Estimates, from a fitted model

Columns: ML-estimated atomic volume [Å³]; ML-estimated incompressibility [GPa]; ML-estimated Debye temperature [K]; ML-estimated coefficient of thermal expansion [10⁻⁶/K]; ML-estimated formation enthalpy [eV/at.]
TeCl 31.0 15.5 145 31.3 -0.36
Ru2LiO4 10.54 142 430 10.6 -1.35
BaK4Se8V2 30.5 18.0 161 26.4 -1.24
Gd2S3O9 14.24 40.0 308 16.0 -2.38
KBBa4NF9 18.13 44.5 254 21.0 -3.51
Ir5Gd2F21 13.51 50 241 14.5 -2.27
Na2BaSiO4 14.33 71 399 16.2 -2.83
TbSi4Rh 16.55 131 457 10.4 -0.67
Ni7H2Ag2O6 10.02 134 344 14.1 -0.78
N2H14ZnC4O6Br2 (P21/c, monoclinic) 10.69 15.4 274 27.5 -0.76
Pt2Sn2Sr (I4/mmm, tetragonal) 22.5 95 175 13.8 -0.81
BaNiSb0.01As0.99F 19.84 64 256 17.1 -1.96
Rb3AsO4 19.77 33.9 229 27.7 -1.96
BaS4 26.9 24.6 211 17.0 -1.08
SnP14Pb 21.4 35.3 303 9.8 -0.04
Gd0.85Nd0.15I3O9 15.39 47.8 244 21.0 -1.10
MnTi3Tb2S2O8 13.61 133 420 7.6 -3.06
Cs0.16Ag1.84H3C6SFO4 12.47 19.7 229 25.2 -0.51
Co3BO3F3 10.63 113 458 12.2 -2.13
Bi2O19Rb3Sr2Ta5 14.96 92 345 10.2 -2.73
Yb2P 26.2 52 220 17.2 -1.10
Li2ZnSiSe4 22.5 43.4 261 11.7 -1.01
MoH6C2S2VO 11.93 22.6 312 18.2 -0.43
FeSc2B (P4/mmm, tetragonal) 15.10 104 436 9.6 -0.45